Estimates from a network trained on simulations for known or invented materials (not first-principles results):

ML-DFT-r2SCAN run on IrTa3 (Cmcm, #63), (110) surface plane finished: vacuum work function = 4.17 eV
ML-DFT-r2SCAN run on Ni2Ca5 (C2/c, #15), (100) surface plane finished: vacuum work function = 2.65 eV